# Output of a DFT surrogate (not calculations)

When V6Zn2GaFe3Rh10 (space group R3) is calculated with ML-r2SCAN, the density of states at the Fermi level is 0.68 per eV per atom.

We ran ML-r2SCAN on Ca9YMg7In2 (space group P-31m) and found that its density of states at the Fermi level is 0.7 per eV per atom.

We ran ML-r2SCAN on La2Pt4Mn3Si (space group P-4m2) and found that its density of states at the Fermi level is 0.52 per eV per atom.

When MoAu5In2 (space group Immm) is calculated with ML-r2SCAN, the density of states at the Fermi level is 0.38 per eV per atom.

We ran ML-r2SCAN on ZrPd7Sn2 (space group I4/mmm) and found that its density of states at the Fermi level is 0.28 per eV per atom.

When B3Cu2In4 (space group C2/m) is calculated with ML-r2SCAN, the density of states at the Fermi level is 0.24 per eV per atom.

When Sc6Ti14C16N (space group P4/nmm) is calculated with ML-r2SCAN, the density of states at the Fermi level is 0.22 per eV per atom.

We ran ML-r2SCAN+U+rVV10 on Sc3Al2Cl8 (space group C2/m) and found that its density of states at the Fermi level is 0.23 per eV per atom.

When Y6Ti3O (space group Cmc21) is calculated with ML-r2SCAN, the density of states at the Fermi level is 0.70 per eV per atom.

We ran ML-r2SCAN on SrPdAl4 (space group Pmma) and found that its density of states at the Fermi level is 0.23 per eV per atom.

When La2Cu12Te8Se (space group P4/nmm) is calculated with ML-r2SCAN, the density of states at the Fermi level is 0.08 per eV per atom.

We ran ML-r2SCAN on Ca3IrGe3 (space group C2/m) and found that its density of states at the Fermi level is 0.38 per eV per atom.